MgIr4Sn6 in I-42m; ML-r2SCAN; unscreened plasma frequency: 3.0 eV
As₇Ba₂Pd₁₀Sb₄ in Cm; ML-r2SCAN, from the Fermi surface; mean plasma frequency: 3.1 eV
AlFe₂Ir₆Pd₄Sc₉ in Cmmm; ML-r2SCAN; unscreened plasma frequency: 3.1 eV
Ca3Nb3Si3Ir8 in R-3m; ML-r2SCAN; unscreened plasma frequency: 3.2 eV
Fe₃Pd₂Sc₃ in Pmmm; ML-r2SCAN; unscreened plasma frequency: 4.1 eV
BaMgIrSi in P4/nmm; ML-r2SCAN; unscreened plasma frequency: 3.8 eV
C₃K₇La in Pm; ML-r2SCAN+rVV10; unscreened plasma frequency: 2.2 eV
Fe₃Ga₇IrLa in Fm3̄m; ML-r2SCAN; unscreened plasma frequency: 2.3 eV
Ir₂LaSi₅ in Immm; ML-r2SCAN; unscreened plasma frequency: 4.0 eV
CMn₂Zn in Pmmn; ML-r2SCAN+rVV10; unscreened plasma frequency: 2.7 eV
Bi₃SbSc₈Te₄ in R3̄m; ML-r2SCAN+rVV10; unscreened plasma frequency: 3.8 eV
AsGa₂Hf₆ in P6̄2m; ML-r2SCAN; unscreened plasma frequency: 3.2 eV
Ca₃GeV₃ in Cmcm; ML-r2SCAN; unscreened plasma frequency: 1.8 eV
Ca₄FeIrNi₂ in R3m; ML-r2SCAN+rVV10; unscreened plasma frequency: 2.5 eV
ordered GdIn₀.₈Ga₀.₂ in P4/mmm; ML-r2SCAN; unscreened plasma frequency: 3.2 eV
SbTbZr in P4/nmm; ML-r2SCAN+rVV10; unscreened plasma frequency: 3.4 eV
AlCa₃N₃Pd₃Rh in P4̄m2; ML-r2SCAN; unscreened plasma frequency: 4.1 eV
BiRhSm in Pnma; ML-r2SCAN; unscreened plasma frequency: 3.3 eV
SSi₂Sn₅Te₇Y₆ in C2/m; ML-r2SCAN+rVV10; unscreened plasma frequency: 2.8 eV
Ir₆Mg₃Pt₆Sb₈ in C2/m; ML-r2SCAN; unscreened plasma frequency: 3.0 eV
AsIn₂Pd₁₆Sb₃ in C2/m; ML-r2SCAN; unscreened plasma frequency: 3.6 eV
Sc2Ir12Pt7 in P-3; ML-r2SCAN; unscreened plasma frequency: 3.5 eV
NbO₂Os₂S₄ in C2/m; ML-r2SCAN, from the Fermi surface; mean plasma frequency: 2.2 eV
Be₅Fe₃HfPtSc₂ in Fmmm; ML-r2SCAN; unscreened plasma frequency: 3.1 eV
Cu₄ScZn₂ in I4/mmm; ML-r2SCAN; unscreened plasma frequency: 5.4 eV
Cu₄Ga₇Sn in C2/m; ML-r2SCAN; unscreened plasma frequency: 6.4 eV
Rh₃W in P4/mmm; ML-r2SCAN; unscreened plasma frequency: 6.0 eV
Sr5AlIn6Ge5 in P4/mmm; ML-r2SCAN; unscreened plasma frequency: 3.8 eV
Te30Ir4Ru5Rh6 in P2/m; ML-r2SCAN; unscreened plasma frequency: 1.8 eV
Fe₈Ir₇Nb₄₂Ni₆Pt in Pm3̄; ML-r2SCAN; unscreened plasma frequency: 2.1 eV
Pt₃Sn₈Zn in R3̄; ML-r2SCAN; unscreened plasma frequency: 4.2 eV
Cu₂Fe₄Pd₃ in C2/m; ML-r2SCAN; unscreened plasma frequency: 5.7 eV